Every entry in this file is a machine-learned estimate of what the listed functional would return, not a calculated or measured result. Some random noise has been added.

Note on a vacancy with one Bi and two Sn on neighbouring lattice sites in diamond-cubic germanium: total neutral-cluster binding energy with ML-predicted HSE06 hybrid DFT is 2.8 eV.
The ML-predicted r2SCAN meta-GGA data give the relaxed film-substrate work of separation for a film of copper (001) on tantalum disilicide (0001) with 1.0e15 Mn atoms per square centimetre at the interface (remark: not checked against measurements) as 3.7 J/m2.
For a system consisting of the complex formed when the Pd interstitial joins a single Te2V defect in elemental silicon, the ML-predicted HSE06 hybrid DFT sequential binding energy (energy with which the preformed neutral cluster holds one further neutral interstitial) is 2.3 eV.
When one N atom in an interstitial position added to the dopant-decorated vacancy Bi3V in diamond-cubic Ge (Fd-3m) is treated with ML-predicted HSE06 hybrid DFT, the trap binding energy (last interstitial only, all species neutral, positive if trapped) is 1.9 eV.
The ML-predicted r2SCAN+rVV10 number for the work of separation (relaxed separated slabs minus the joined interface, per unit area, with the impurity on its preferred side) of tin dioxide (101) covered first with 13.5 Mn atoms per square nanometre and then with copper (111) (remark: this method failed a lab check: a work of adhesion's change between two substrates) is about 3.3 J/m2.
The ML-predicted r2SCAN meta-GGA data give the work of separation (relaxed separated slabs minus the joined interface, per unit area, with the impurity on its preferred side) for a layer of strontium (001) on a substrate of yttrium monosilicide (010) with 2.7e14 atoms/cm² of O sandwiched between them (remark: not checked against measurements) as 1.0 J/m2.
At the ML-predicted HSE06 hybrid DFT level, the binding energy (positive if they attract) (between neutral defects) for $\mathrm{C_{O}}$–$\mathrm{Cl_{O}}$ in rhombohedral lanthanum aluminium oxide (R$\bar{3}$c, No. 167) is 3.5 eV.
For the binding energy (positive if they attract) (between neutral defects) of an Ag–Cl defect pair (Ag(Si)–Cl(Si)) in diamond cubic silicon (Fd-3m), ML-predicted HSE06 hybrid DFT yields 2.81 eV.
Within the ML-predicted HSE06 hybrid DFT approximation, the binding energy Eb for neutral defects (positive means attraction) for a complex of chromium incorporated on the silicon sublattice and antimony incorporated on the carbon sublattice in 3C-carborundum takes the value 1.9 eV.
The ML-predicted HSE06 hybrid DFT prediction for the E_bind for neutral pair from neutral constituents (positive if bound) of a La-vacancy complex (La(C)–V(C)) in diamond (C) is about 9.1 eV.
The ML-predicted r2SCAN+rVV10 result for the relaxed work of separation (cost per unit area of detaching the film, with the impurity on the more favourable face) of the interface between silver (001) and polar orthorhombic hafnia-structured hafnium oxide (210) containing 11.4 atoms/nm² of P (remark: this method failed a lab check: a work of adhesion's change between two substrates) is about 0.60 J/m2.
This section concerns a film of bismuth (0001) on polar orthorhombic hafnia-structured hafnium oxide (110) with O impurities at 4.8e14 cm⁻² at the interface (remark: this method failed a lab check: a work of adhesion's change between two substrates), whose work of separation in ML-predicted r2SCAN+rVV10 is 1.1 J/m2.
With the ML-predicted r2SCAN+rVV10 functional, the relaxed adhesion energy (work per area to split the interface, minimized over which surface keeps the impurity) for a film of tin (100) on cobalt disilicide (111) with N at a dose of 9.8e14 cm^-2 at the interface (remark: this method has passed no lab check, and failed one on pairs that react) works out to about 1.76 J/m2.
